formula; space group; system; theory; remark; result
Bi in Co at 750 K; -; -; ML-r2SCAN meta-GGA; -; grain boundary segregation free energy -1.05 eV
HfSi3 on amorphous HfO2; -; -; ML-r2SCAN meta-GGA; "a learned potential made the glass; this method failed a lab check"; gate electrode EWF 3.85 eV
Bi2O3(10-1) covered by ZnGa2O4(110); -; -; ML-r2SCAN+rVV10; this method failed a lab check; separation work 1.07 J/m2
single-layer TiS3/Co(0001) interface; -; -; ML-r2SCAN+rVV10; -; work of separation without relaxation 2.47 J/m2
Hf3V on amorphous ZrO2 with 7 O/nm² between them; -; -; ML-r2SCAN meta-GGA; "a learned potential made the glass; this method failed a lab check"; gate electrode EWF 3.56 eV
LiRu2O4; Pnma; (210) surface; ML-r2SCAN meta-GGA; -; work function 4.79 eV
junction between SrZrxTi1−xO3 (x = 0.5) and KNbxSb1−xO3 (x = 0.25) on a (001) LaAl0.5Y0.5O3 substrate; -; -; an ML model of a dielectric-dependent hybrid + spin-orbit coupling; this method failed a lab check; conduction band offset of KNb0.25Sb0.75O3 with respect to SrZr0.5Ti0.5O3 -1.98 eV
Cu8Fe3Ge3Lu2Se16; I-4, #82; -; ML-r2SCAN meta-GGA; -; bulk elastic modulus 65 GPa
a-Ge27As73 (at.%); -; -; ML-r2SCAN+rVV10; a learned potential made the glass; energy of formation ΔEf 0.06 eV per atom
CoSe6Ta2Te4W2; P2, #3; -; ML-r2SCAN+rVV10; -; ΔEf -0.52 eV per atom
Rb2CuVO4; Pnma; V migration by the vacancy mechanism, charge: 3, path: the easiest; ML-r2SCAN on a learned potential's paths; -; barrier height for migration 1.90 eV
Rb8Sr2Np2H2Br13Cl3; Pm; -; ML-HSE06 hybrid DFT; -; predicted electronic band gap 3.56 eV
BiHoO6Sr2; P21/c, #14; -; ML-DD-r2SCANH; 4f levels left out; predicted electronic band gap 4.67 eV
CaNbO4(111); P-1, #2; -; ML-r2SCAN meta-GGA; -; surface formation energy 0.73 J/m2
P3Sc2Zr; Pnma, #62; -; ML-r2SCAN meta-GGA; -; plasma frequency 4.13 eV
Br6Cs2NaTl; Ccce, #68; -; ML-HSE06 hybrid DFT; -; predicted electronic band gap 2.14 eV